Neural-network predictions for materials that may not exist:

PtPb4 on AlGaN2(000-1); ML-r2SCAN with HSE06 band edges (remark: this method failed a lab check); electron barrier 2.88 eV
YIr contact on Si (111), with interfacial P; ML-r2SCAN with HSE06 band edges (remark: this method failed a lab check); electron barrier 0.32 eV